Zn2SnSb2Te (R3m), (11-20) surface; ML-r2SCAN+rVV10; surface energy 0.54 J/m2